Estimates, from a fitted model

# ML-estimated shear modulus μ [gigapascals]; ML-estimated heat of formation [eV/atom]
La0.99Bi0.01Co1.91As2, 55, -0.79
Zn3Al, 35.0, -0.06
FeIn3, 47.4, -0.02
La0.6Y0.4Co1.98As2, 60, -0.78
Si0.1Ni0.9, 85, -0.19
Ca2BeP2, 39.2, -1.09
CaS3Sn (Pnma), 29.0, -1.27
YPd2, 46.4, -0.85
GeO8, 11.4, -0.26
KCaF3, 28.1, -3.74
Sr6Nb2Se11, 18.9, -1.71
Al6As, 36.2, -0.10
Co0.9Ir0.1 (Im-3m), 88, 0.00
Pd2O, 35.1, -0.33
CrH17N4F2O3, 13.8, -0.86
Y4Ge3, 43.1, -0.97
Si0.2Ge0.8O2, 35.4, -2.20
Mg3S, 24.1, -0.73
AgFeSi2O6, 53, -2.31
Al0.7565Ga0.1335B2, 113, -0.10
TaIr2, 152, -0.60
NbVFe, 79, -0.12
GdTiC, 56, -0.58
Sr2TiGeO6, 101, -3.04